Task: estimate the ML-r2SCAN+rVV10 result for ZnAl2SiP4 in Pmn21.
Answer: estimated smallest direct band-gap energy Eg,dir 1.92 eV

Q: What does ML-r2SCAN give for Li2UO2Se2 in C2/m?
A: The estimated smallest direct band-gap energy Eg,dir is 0.98 eV.